Estimates from a network trained on simulations for materials that may not exist (not calculations):

Task: estimate the ML-HSE06 result for Al3 Mg3 Nb1 O14 Si2 (space group P321).
Answer: ε_inf 2.94

Q: What does ML-PBEsol give for Ce6NbO12 (space group R-3)?
A: The bulk modulus B is 149 GPa.

Task: estimate the ML-r2SCAN result for a (11-20)-oriented surface of ordered Ba0.5Sr0.5Sn3 (space group P-6m2).
Answer: surface energy per unit area 0.39 J/m²

Task: estimate the ML-r2SCAN result for glassy lanthanum boron oxynitride (La0.52B0.48O1.245N0.17) (remark: a learned potential made the glass).
Answer: static dielectric constant ε0 16.6

Task: estimate the ML-r2SCAN result for CdSe (0001) with a Mg overlayer.
Answer: interface energy E_int -1.32 J/m²

Task: estimate the ML-r2SCAN result for Mg1 Mn1 Ti4 (space group P4/mmm).
Answer: ΔHf -0.01 eV per atom

Q: What does ML-r2SCAN+rVV10 give for bilayer AgGaTeCl3F3 (remark: this method failed a lab check)?
A: The work of separation W_sep is 0.272 J/m².

Task: estimate the ML-r2SCAN+U result for ordered AlBiMo0.875W0.125S6 (space group P-1).
Answer: hole effective mass mh* 3.3 m0

Task: estimate the ML-r2SCAN+rVV10 with HSE06 band edges result for tellurium-site niobium (Nb_{Te}) in Mg2 Te3 Zn1 (space group C2/m) (remark: further charges may be stable).
Answer: transition level ε(0/−) measured from the VBM 1.23 eV

Q: What does ML-HSE06 + SOC give for the ZnTe/Mg0.125Cd0.875Se heterojunction, (001) orientation, at the in-plane lattice constant of HgS (remark: this method failed a lab check)?
A: The valence band offset ΔEv (positive if lower in Cd0.875Mg0.125Se) is 1.00 eV.

Q: What does ML-r2SCAN+rVV10 give for O1 Sc6 Y2 (space group I4/mmm)?
A: The modulus of rigidity is 34.0 GPa.

Task: estimate the ML-r2SCAN with HSE06's shift result for amorphous Si93La7 oxynitride with 13% N (remark: a learned potential made the glass; this method failed a lab check).
Answer: estimated Tauc-plot optical bandgap 5.89 eV

Q: What does ML-r2SCAN give for Sb3Hf/amorphous Al2O3 (remark: a learned potential made the glass)?
A: The W_sep (unrelaxed) is 0.57 J/m².

Task: estimate the ML-r2SCAN result for silver dissolved at low concentration in Ca (calcium) (space group P63/mmc).
Answer: heat of solution ΔH_sol from the pure element 0.06 eV

Q: What does ML-PBEsol give for Co1 La4 N7 Ti2 (space group P42/mmc)?
A: The bulk modulus B is 150 GPa.

Task: estimate the ML model of a learned potential result for amorphous La52As41Al7 oxide.
Answer: mass density 5.14 g cm⁻³

Q: What does ML-r2SCAN+U give for Sn1 Te6 Ti1 Tl4 (space group P1)?
A: The estimated band-gap energy is 0.80 eV.

Q: What does ML-HSE06 give for Ba3CaSi8O8N8 (space group P1)?
A: The ε_inf is 3.33.

Q: What does ML-r2SCAN+rVV10 give for a film of Fm-3m LiCl (100) on R-3m PtCoO2 (0001) (remark: this method failed a lab check)?
A: The W_sep is 1.61 J/m².

Task: estimate the ML-r2SCAN result for Mn1 O28 Ti12 Zr1 (space group Cmmm).
Answer: hole effective mass mh* 2.19 m0

Q: What does ML-r2SCAN give for monoclinic Nb12O29?
A: The bulk modulus B is 169 GPa.

Task: estimate the ML-r2SCAN result for Mo2NbCo (space group P-3m1).
Answer: estimated band-gap energy 0.00 eV

Task: estimate the ML-r2SCAN+rVV10 result for amorphous As23Se57Te20 (remark: a learned potential made the glass).
Answer: modulus of elasticity in tension 15.2 GPa

Q: What does ML-r2SCAN give for glassy La0.57Bi0.22Nb0.21O1.71 (remark: a learned potential made the glass)?
A: The static dielectric constant ε0 is 24.4.